Neural-network predictions for known or invented materials (not calculations)

formula, space group, case, theory, remark, result
R3m Sb₂TeSe₂(0001)/I4̄2d AgInSe₂(101) interface, -, -, ML-r2SCAN+rVV10, this method failed a lab check, work of separation 0.25 J/m²
Zn₂SiS₄, "I4̄2m, #121", -, "ML-r2SCAN+rVV10, quasi-harmonic to first order", -, mean linear thermal expansion at 300 K by r2SCAN 7.9 10⁻⁶/K
Pb₂PdTeO₆, "C2/m, #12", -, ML-r2SCAN, -, shear modulus 31.3 GPa
Ba₃ZnPtO₆, "R3̄c, #167", "K_Ba defect, under the most favorable growth conditions for the defect", ML-r2SCAN with HSE06 band edges, further charges may be stable, formation energy with Fermi level in mid gap -0.97 eV
V5Ni3, P63/mcm, -, ML-r2SCAN, without LO-TO splitting, top optical phonon 355 cm⁻¹
Y₂MoO₇, "P2₁2₁2, #18", (001) slab, an ML model of the study of adsorption in HSE06 (starting from r2SCAN's structures), -, adsorption energy of H by HSE06 -1.38 eV
Ni₂Ge contact on ZnSe(001), -, -, ML-r2SCAN, -, interface energy 1.32 J/m²
Bi2CdGeO6, Pbcn, (001) surface, ML-r2SCAN+rVV10, -, surface energy 0.75 J/m²
SnO, Pnma, "neutral O vacancy, O-rich", ML-r2SCAN+rVV10, -, defect formation energy 4.31 eV
"CuMo gate electrode on Al₂O₃, interfacial oxygen 4.5 nm⁻²", -, -, ML-r2SCAN, a learned potential made the glass; this method failed a lab check, effective work function 4.83 eV
GdAg₂InO₄, "P3̄m1, #164", (101̄0) slab, ML-r2SCAN+U, -, ionization potential 5.48 eV
Ag₂SnSe₂S, "Cmc2₁, #36", Hᵢ defect, "an ML model of the study of a defect (r2SCAN+rVV10, against HSE06's band edges)", further charges may be stable, "defect's formation energy in mid-gap, under the growth that favours it 1.00 eV"
bismuth, "R3̄m, #166", isolated Ir solute atom, ML-r2SCAN+rVV10, -, heat of solution from its element 1.92 eV
Ta₁₀Ge₇, "P3̄1m, #162", (202̄1) slab, ML-r2SCAN, -, surface energy 1.93 J/m²
BaCuAl3, I4mm, -, ML-r2SCAN, -, estimated band gap 0.00 eV
1L SnO/HfN(100), -, -, ML-r2SCAN+rVV10 with HSE06 band edges, this method failed a lab check, electron barrier 1.26 eV
magnesium orthostannate, "Cmmm, #65", -, ML-r2SCAN, without LO-TO splitting, top optical phonon 653 cm⁻¹
Sc₃Zr₂N₅, "Immm, #71", (101) slab, ML-r2SCAN, -, surface energy 1.78 J/m²
LuMg₂O₂(BO₃), "Pbam, #55", -, ML-HSE06, -, estimated band gap 6.11 eV
MgWCl₆, "P3̄1m, #162", -, ML-r2SCAN+rVV10, -, mean electron mass 5.9 electron masses
1L PdSe₂/Ti₂CCl₂, -, -, ML-r2SCAN+rVV10, -, unrelaxed work of separation 0.22 J/m²
Pb₃MoO₆, "Pm, #6", -, ML-r2SCAN+rVV10, -, bulk modulus 38.0 GPa
LaZrTa₂Sb₃O₁₆, "P1̄, #2", -, ML-r2SCAN, -, energy of formation -2.58 eV per atom
Pd(111) on TaB(101), -, -, ML-r2SCAN+rVV10, this method failed a lab check, work of separation 4.45 J/m²